Machine-learning estimates for possibly hypothetical materials (not first-principles results).

[ML-DFT-HSE06] triclinic SrCaTe2O8 (1-10) in P-1, No. 2, from the bulk band edges: IP = 8.24 eV
[ML-r2SCAN+U] Ba2CoF6 in P21/c, (10-2) surface, from the bulk band edges: IP = 6.00 eV